| formula | space group | theory | remark | result |
|---|---|---|---|---|
| BaMn2O5 | C2/c | ML-DFT-r2SCAN | - | net moment 0.000 μB/atom |
| NbVPt6 | Pmm2 | ML-DFT-r2SCAN | probably metallic, and in good metals electrons carry most of the heat | minimum lattice thermal conductivity 0.84 W/(m K) |
| KSb(IO3)4 | C2 | ML-r²SCAN + spin-orbit coupling | - | conduction spin splitting 34.7 meV |
| Ca14YZr | P4/mmm | ML-DFT-r2SCAN | - | states at the Fermi level 0.93 per eV per atom |